{"compound": "LaNaCsCl5", "space_group": "C222_1, no. 20", "method": "ML-r2SCAN+rVV10", "rigidity modulus [GPa]": 8.4}
{"compound": "SiSeS", "space_group": "C2/m, no. 12", "system": "Mg at the Se position (MgSe)", "method": "ML-r2SCAN+rVV10 with HSE06 band edges", "remark": "further charges may be stable", "transition level ε(+/0) measured from the VBM [eV]": 1.21}